# Predictions of a model fitted to DFT for possibly hypothetical materials

rhombohedral Ti$_5$V$_3$Si$_2$B$_8$ [R3m, #160]
functional: ML-r²SCAN
modulus of rigidity: 196 GPa

tetragonal Sn$_5$Te$_4$(101) surface [P4/nmm, #129]
functional: ML-r²SCAN
work function φ: 4.27 eV

ScZnSnSbO7 [P42nm]
functional: ML-HSE
estimated energy band gap: 3.65 eV

amorphous Hf55Nb45 oxynitride with 17% N
functional: ML-r2SCAN+rVV10
remark: a learned potential made the glass
formation energy: -3.01 eV per atom

SrPt5 [P6/mmm], (10-10) surface
functional: an ML model of the study of adsorption in HSE06 (starting from r2SCAN's structures)
DFT-HSE06 adsorption energy of atomic oxygen: 0.33 eV

GaAlP2 [Pna21], (001) surface
functional: ML-r²SCAN
surface energy per unit area: 0.92 J m-2

Pnma Sb2Se3(100) on Pcca BiGaO3(100)
functional: ML-r2SCAN+rVV10 with HSE06 band edges
valence band step from BiGaO$_3$ to Sb$_2$Se$_3$: 1.34 eV

monoclinic Na$_3$LiGa$_4$H$_{16}$ [C2/c, #15]
functional: ML-r²SCAN
m$_e$*: 0.81 mₑ

amorphous B$_{0.7}$Ge$_{0.3}$O$_{1.65}$
functional: ML-r2SCAN+rVV10
remark: a learned potential made the glass
mass density ρ$_m$: 2.50 g/cm3

interface between lead (111) and scheelite-structured YLF (112)
functional: ML-r2SCAN+rVV10
remark: this method failed a lab check
ideal work of separation: 0.26 J m-2

orthorhombic Pu$_2$PSe(001) surface [Pmmn, #59]
functional: ML-r²SCAN
work function φ: 3.25 eV

triclinic Mn$_4$GaAl [P$\bar{1}$, #2]
functional: ML-r²SCAN
average linear thermal expansion coefficient at room temperature: 16.2 ppm/°C